Surrogate-model predictions

{"compound": "orthorhombic hafnia (HfO2)", "space_group": "#29", "system": "zirconium replacing hafnium paired with calcium replacing hafnium", "method": "ML-predicted HSE06", "remark": "shallow levels aren't counted", "(1+/0) donor level below the conduction band [eV]": 5.59}